These calculated values have been blurred a little, so none is exact.

Approximate HSE06 binding energy (positive if they attract) (between neutral defects) for a complex of a Ti dopant on an Al site and H at an interstitial site (Ti_{Al}–H_{i}) in α-alumina: about 2.2 eV.
The approximate r²SCAN+rVV10 with HSE06 band edges value of the valence offset (film less substrate) for cubic GaN(110)/monoclinic HfS3(001) is 0.43 eV.
Based on approximate HSE06, the segregation energy (from the interior of In0.25Ga0.75As) for Ge in place of Ga or In at the interface of In0.25Ga0.75As on GaAs(001) (1.56×10¹⁴ per cm²) is estimated at 0.1 eV.
Applied to a HfS2/GeBi2Te4 heterobilayer (remark: this method failed a lab check: barrier for holes), approximate r²SCAN+rVV10 with HSE06 band edges gives the hole barrier from the lower sheet into the upper as about 1.3 eV.
Based on approximate HSE06, the binding energy (positive if they attract) (between neutral defects) for Y on Zr's site next to interstitial H in HfZrO4 (Pc, an ordered alloy) is estimated at 5.23 eV.
For the segregation energy (from the interior of In0.5Al0.5As) of H_i at the In0.5Al0.5As/In0.5Ga0.5As(001) heterointerface (areal density 1.44 × 10¹⁴ cm⁻²), approximate HSE06 yields -0.3 eV.
Checked the approximate HSE06 migration barrier (within the (0 0 1) plane) for Ge_{i} migration in MoS2 (molybdenum disulfide) (P6_3/mmc, bulk 2H, q = 0) (remark: r2SCAN's barrier changed by -0.16 eV from the smaller supercell to the larger, so it may not be converged in the cell's size) and got about 0.88 eV.
